A fitted model's guesses for known or invented materials (not simulated directly)

According to ML-r2SCAN with HSE06 band edges, Se on the P site in FeP2 (#58) (defect formation energy minimized over growth conditions) (remark: further charges may be stable) has a formation energy with Fermi level in mid gap of 0.41 eV. At the ML-r2SCAN+U+rVV10 level, Mo2BiI8 (#8) shows a shear modulus of 6.9 GPa. According to ML-DFT (r2SCAN), non-crystalline Cr–Si–B (11 at.% Cr, 73 at.% Si and 16 at.% B) (remark: a learned potential made the glass; the modulus is about 15% above a fully relaxed glass's) has a Young's modulus of 109 GPa. At the ML model of the study of a defect (r2SCAN+rVV10, against HSE06's band edges) level, a H interstitial in InGeSe3 (#162) (remark: further charges may be stable) shows a defect's formation energy in mid-gap, under the growth that favours it of 1.09 eV.